1. PO [Pm-3m]: ML-PBEsol + spin-orbit coupling room-temperature resistivity 20.7 μΩ·cm
2. triclinic Ga₃Be₄Sb₄As [P1̄, #2]: ML-r2SCAN ΔHf -0.09 eV/atom
3. orthorhombic NiGe₂P₃ [Imm2, #44]: ML-r2SCAN shear modulus 51 GPa
4. amorphous Ge–Sb–Se–S (34 at.% Ge, 9 at.% Sb, 36 at.% Se and 21 at.% S): ML-r2SCAN+D3 (remark: a learned potential made the glass) predicted E_gap (excl. tail states) 1.68 eV
5. cubic AlRe₂Mo [Fm3̄m, #225]: ML-r2SCAN bulk modulus 288 GPa
6. tetragonal Bi₅AgSe₈(100) slab [P4̄2m, #111]: ML-r2SCAN+rVV10 ionization energy 5.10 eV
7. InSiAsO6 [P-31c], temperature: 300: ML-r2SCAN isotope-pure κph at T = 300 K, averaged over directions (BTE, r2SCAN) 21.3 W/mK
8. hexagonal Zr₂₀Mg₄Hf₆C₉N₂₁ [P6̄2m, #189]: ML-r2SCAN+rVV10 shear modulus 176 GPa
9. cubic K₂Se(111)/SiO₂(101) (I4̄2d) junction: ML-r2SCAN+rVV10 (remark: this method failed a lab check) work of separation 0.83 J/m²
10. orthorhombic Ti₃La₄O₁₂ [Aea2, #41]: ML-r2SCAN effective mass of holes 4.5 m_e
11. In0.1875Ga0.8125Sb/AlN on GaAs(001): ML-HSE06 + spin-orbit coupling (remark: this method failed a lab check) band offset CBM(AlN) − CBM(In₀.₁₈₇₅Ga₀.₈₁₂₅Sb) 0.87 eV
12. ScRuN [P42/mmc]: ML-r2SCAN shear modulus 101 GPa
13. Re(0001) on a SiO₂(100) (rutile type) substrate: ML-r2SCAN+rVV10 with HSE06 band edges n-type barrier height 2.92 eV
14. monoclinic Al₂GaP₃ [Cc, #9], S replacing P, in the growth that favours it most: ML-r2SCAN with HSE06 band edges (remark: further charges may be stable) defect formation energy E^f for a mid-gap Fermi level 0.22 eV
15. monoclinic W₂Ru₃Ti₁₀O₅(010) slab [C2/c, #15]: ML-r2SCAN WF 3.64 eV
16. Ir dissolved in Ni at 550 K: ML-r2SCAN ΔG_seg at grain boundaries -0.21 eV
17. CuAu(101) on a rock salt-structured SrO(001) substrate: ML-r2SCAN+rVV10 with HSE06 band edges n-type barrier height 2.77 eV
18. BaY2Ag4BiAs4 [R3]: ML-r2SCAN bare plasma frequency ωpl 2.25 eV
19. K2Fe(SbO4)2 [P-1]: ML-HSE06 predicted bandgap energy 2.40 eV
20. TlLuMnSe3 [R3m]: ML-r2SCAN+rVV10 effective mass of holes 0.69 m_e
21. cubic RhNiBa₂O₆(110) slab [Fm3̄m, #225], from the bulk band edges: ML-HSE06 ionization energy 6.71 eV
22. CdZnSe2 [Pna21]: ML-HSE06 predicted bandgap energy 1.97 eV
23. CdSe(101̄0) with a V₃Ge overlayer: ML-r2SCAN specific interface energy γi 0.83 J/m²
24. Sr(OH)Br [Pnma], interstitial Br: ML-r2SCAN with HSE06 band edges (remark: further charges may be stable) charge-state transition level (0/1-) referenced to the VBM 2.24 eV